Machine-learning estimates, not calculations

When a complex of a Mg_Hf substitution and an extra, interstitial Co atom in polar orthorhombic HfO2 is calculated with surrogate HSE06 (remark: shallow levels aren't counted), the CBM-referenced depth of ε(-1/-2) is 1.28 eV. When one C atom in place of a host N atom directly beside Fe substituting for Al in wurtzite AlN is calculated with ML-estimated HSE06 (remark: shallow levels aren't counted), the E_C − ε(-1/-2) is 1.14 eV. We ran ML-predicted HSE06 on the Be_Hf-K_Si complex in HfSiO4 (I41/amd) (remark: shallow levels aren't counted) and found that its +1/0 transition level relative to the CBM (downward) is 6.01 eV.